At the ML-hybrid DFT (HSE06) level, amorphous Si85Y11La4 oxynitride with 24% N (remark: a learned potential made the glass) shows an estimated energy gap including band tails of 4.69 eV.